ML estimates for real and hypothetical materials.

Compound & Symmetry & System & Theory & Remark & (+/0) CTL above the VBM [eV] \\
\hline
Sr2Sn & Pnma & interstitial Sr & ML-r2SCAN with HSE06 band edges & further charges may be stable & 0.58 \\
silicon dioxide & P1 & phosphorus-for-silicon substitution & ML-r2SCAN with HSE06 band edges & further charges may be stable & 5.66 \\
iron diselenide & Pnnm & bromine-for-selenium substitution & ML-HSE06 & further charges may be stable & 0.74 \\
InGa7O12 & P-1 & interstitial H & ML-DD-RSH-CAM & further charges may be stable & 5.39 \\
Cu$_{2}$ScGaO$_{4}$ & P-3m1 & silicon-for-gallium substitution & ML-r2SCAN with HSE06 band edges & further charges may be stable & 2.43 \\
cadmium germanium arsenide & I-42d & antimony-for-germanium substitution & ML-r2SCAN+rVV10 with HSE06 band edges & further charges may be stable & 0.50 \\
beryllium carbide & Fm-3m & vanadium-for-beryllium substitution & ML-DD-RSH-CAM & further charges may be stable & 1.55 \\
GaAlO3 & C2/m & C on O's site & ML-r2SCAN with HSE06 band edges & further charges may be stable & 2.48 \\
wurtzite-stannite Cu$_{2}$CdSiSe$_{4}$ & - & gadolinium-for-cadmium substitution & ML-r2SCAN with HSE06 band edges & further charges may be stable; 4f levels left out & 1.57 \\
Ba$_{4}$Ca$_{2}$V$_{3}$P$_{3}$O$_{9}$ & Pnma & vanadium-site vacancy & ML-r2SCAN with HSE06 band edges & further charges may be stable & 0.94 \\
GaAlF$_{6}$ & R-3 & magnesium-for-aluminum substitution & ML-DD-RSH-CAM & further charges may be stable & 2.69 \\
Sr$_{5}$Ga$_{6}$O$_{14}$ & P2$_{1}$/c & chromium-for-gallium substitution & ML-HSE06 & further charges may be stable & 3.13 \\
CdZnGe$_{2}$P$_{4}$ & I-4 & copper-for-zinc substitution & ML-r2SCAN with HSE06 band edges & further charges may be stable & 0.08 \\
molybdenum(VI) oxide & P-1 & interstitial hydrogen atom & ML-r2SCAN with HSE06 band edges & further charges may be stable & 2.71 \\
lead barysilite (Pb$_{3}$Si$_{2}$O$_{7}$) & - & lead antisite on the silicon site & ML-DD-RSH-CAM & further charges may be stable & 1.15 \\
Ge & Fd-3m & As on Ge's site & ML-HSE06 & further charges may be stable & 0.88 \\
bismuth diselenide & C2/m & fluorine-for-selenium substitution & ML-HSE06 & further charges may be stable & 1.05 \\
Mg$_{2}$Ge$_{2}$S$_{6}$ & R-3 & germanium-site vacancy & ML-r2SCAN+rVV10 with HSE06 band edges & further charges may be stable & 1.09 \\
SbVS$_{4}$ & P-1 & sulfur antisite on the antimony site & ML-r2SCAN+rVV10 with HSE06 band edges & further charges may be stable & 0.57 \\
AgAlSe2 & P-4m2 & Si on Al's site & ML-HSE06 & further charges may be stable & 1.62 \\
Sr$_{2}$In$_{2}$O$_{5}$ & C2/m & silver-for-strontium substitution & ML-r2SCAN with HSE06 band edges & further charges may be stable & 0.70 \\
CaMgHgSe3 & Immm & interstitial Ca & ML-r2SCAN+rVV10 with HSE06 band edges & further charges may be stable & 1.33 \\
LiTl(CO$_{3}$)$_{2}$ & R-3 & lithium antisite on the thallium site & ML-HSE06 & further charges may be stable & 0.60 \\
novgorodovaite (Ca$_{2}$(C$_{2}$O$_{4}$)Cl$_{2}$·2H$_{2}$O) & - & nitrogen-for-oxygen substitution & ML-r2SCAN with HSE06 band edges & further charges may be stable & 2.83 \\